* Mg7P (space group #139): ML-r2SCAN formation energy -0.1 eV per atom
* HfTaSe2I2Cl5 (space group #2): ML-r2SCAN+rVV10 electron effective mass 3 electron masses
* InB2As3 (space group #9), point defect As_B: ML-r2SCAN+rVV10 with HSE06 band edges (remark: further charges may be stable) transition level above valence band (+1/0) 0.8 eV
* amorphous Sn36B31In24Hf9 oxide: ML-r2SCAN+rVV10 (remark: a learned potential made the glass) Young's modulus 106 GPa
* Ba3Ra2Cl10 (space group P-4m2): ML-r2SCAN and r2SCAN+rVV10 electronic permittivity 2.9
* In0.75Al0.25P/In0.5Al0.1875Ga0.3125P heterojunction grown on Si0.375Ge0.625(001): ML-HSE06 + spin-orbit coupling (remark: this method failed a lab check) electron barrier from the first layer into the second 0.1 eV
* Ba2U15Ge13Au2 (space group #12): ML-r2SCAN estimated band gap 0.0 eV
* Ba2CdB6O12 (space group #6): ML-r2SCAN static dielectric constant 7
* NaAgSiCl6 (space group #163): ML-r2SCAN estimated band gap 3.2 eV
* AcGe6TeSe13 (space group #51), (012)-oriented surface: ML-r2SCAN+rVV10 work function 5.2 eV
* LaSbS3 (space group #11), (10-2)-oriented surface, from the bulk band edges: ML-r2SCAN+rVV10 ionization energy 5.2 eV
* Fm-3m NiSi2(111)/Fd-3m Ge(110) interface, fit 2: ML-r2SCAN+rVV10 (remark: this method failed a lab check) work of separation 1.8 J/m²